Crystal & Space group & System & Theory & Remark & Result \\
\hline
Mo₃Au on top of alumina & - & - & ML-r²SCAN & a learned potential made the glass; this method failed a lab check & WF_eff 4.3 eV \\
glassy zirconium hafnium aluminum lanthanum oxynitride (Zr₀.₇₄Hf₀.₁₂Al₀.₀₇La₀.₀₇O₁.₀₀₆N₀.₆₁₆) & - & - & ML-r2SCAN+rVV10 & a learned potential made the glass & elastic modulus 143 GPa \\
monoclinic AlHF₂ & No. 15 & (001) surface & ML-r²SCAN & - & E_surf 0.8 J/m² \\
tetragonal cesium potassium magnesium fluoride (CsKMgF₄) & No. 107 & - & ML-HSE & - & ε_∞ 2.1 \\
cubic rhodium palladium copper antimonide (RhPdCuSb) & No. 216 & neutral Rh-site vacancy, Rh-rich growth conditions & ML-r²SCAN & - & E_form 0.1 eV \\
In₀.₆₂₅Ga₀.₃₇₅As₀.₈₇₅Sb₀.₁₂₅/Zn₀.₃₁₂₅Cd₀.₆₈₇₅Se heterojunction, pseudomorphic on InP(001) & - & - & ML-HSE06 + spin-orbit coupling & this method failed a lab check & ΔE_v (In₀.₆₂₅Ga₀.₃₇₅As₀.₈₇₅Sb₀.₁₂₅ relative to Zn₀.₃₁₂₅Cd₀.₆₈₇₅Se) 1.0 eV \\
ScPd2Ta & Fm-3m & - & ML-r²SCAN & without LO-TO splitting & top zone-centre optical mode 217 cm-1 \\
monolayer α-In2Se3 (octahedral In down) on Bi(01-12) & - & - & ML-r2SCAN+rVV10 & - & work of adhesion W_adh for rigid separation 0.4 J/m² \\
monoclinic potassium barium titanium sulfide (K₂BaTiS₅) & No. 4 & (100) surface, from the bulk band edges & ML-r2SCAN+rVV10 & - & ionization energy 4.2 eV \\
hexagonal mercury titanium aluminum germanide (Hg₃TiAl₃Ge₂) & No. 189 & - & ML-r²SCAN & - & E_form 0.0 eV/atom \\
monoclinic strontium nickel oxide (SrNiO₃) & No. 12 & (101̄) surface & ML-RPBE & - & chlorine adsorption energy calculated with the RPBE functional 0.0 eV \\
glassy S₀.₅₇Te₀.₂₈Si₀.₁₅ & - & - & ML-r²SCAN & a learned potential made the glass & static dielectric constant 11 \\
Zr5Ge3 on InAlAs2(001) & - & - & ML-r2SCAN with HSE06 band edges & this method failed a lab check & Schottky barrier to the conduction band 0.5 eV \\
tetragonal Sr₂₄CrAg₉Sn₂Au₆ & No. 139 & - & ML-r²SCAN & - & E_form -0.4 eV/atom \\
rhombohedral uranium tin fluoride (U₂Sn₄F) & No. 166 & - & ML-HSE & - & estimated band gap E_g 0.0 eV \\
orthorhombic copper tin arsenide (Cu₅SnAs) & No. 44 & - & ML-r²SCAN & - & intrinsic resistivity at 300 K 12 μΩ-cm \\